A machine-learned model estimated all of the following values to approximate the stated functional; they are not calculations or measurements. Some random noise has been added.

This section concerns the Ag(111)/baddeleyite-type HfO2(001) interface after the addition of 1/4 ML of Ti (remark: this method failed a lab check: a work of adhesion's change between two substrates), whose work of separation in ML-r2SCAN+rVV10 is about 1.46 J/m².
The ML-r2SCAN+rVV10 prediction for the relaxed interfacial work of separation of tungsten carbide-type MoC(10-11) covered first with 1.00 ML of P and then with In(101) (remark: this method has passed no lab check, and failed one on pairs that react) is about 0.4 J/m2.
Applied to the Co(0001)/In2O3(11-20) (corundum structure) boundary decorated with C at 9.4 atoms per nm² (remark: this method failed a lab check: a work of adhesion's change between two substrates), ML-r2SCAN+rVV10 gives the relaxed work of separation (cost per unit area of detaching the film, with the impurity on the more favourable face) as 1.60 J/m².
Here the work of separation (relaxed separated slabs minus the joined interface, per unit area, with the impurity on its preferred side) for Sb(0001) in contact with NaCl(001) (rock salt structure) across an interface containing 4.8 Ti atoms per square nanometre (remark: not checked against measurements) is given by ML-r2SCAN as about 0.03 J/m2.
In the case of a layer of Pt(001) on a substrate of tetragonal zirconia-type HfO2(101) with H impurities at 2.2e14 cm⁻² sandwiched between them (remark: not checked against measurements), the relaxed separation work from ML-r2SCAN is about 0.5 J/m².
System: a layer of Cu(111) on a substrate of cuprite-type Cu2O(111) with 0.81 ML of S sandwiched between them (remark: this method failed a lab check: a work of adhesion's change between two substrates); functional: ML-r2SCAN+rVV10; work of separation after relaxation: about 0.8 J/m².
This section concerns N-ended antiperovskite-type Ti3AlN(001) coated with Pb(001), with 8.9e14 atoms/cm² of O at the boundary (remark: not checked against measurements), whose relaxed interfacial work of separation in ML-r2SCAN is about 0.0 J/m².
The interfacial work of separation (both surfaces relaxed, impurity retained by the one that binds it more strongly) for a film of Ta(110) on ZrN(001) (rock salt structure) with 6.7e14 Cr atoms per square centimetre at the interface (remark: not checked against measurements), according to ML-r2SCAN, is 3.3 J/m².
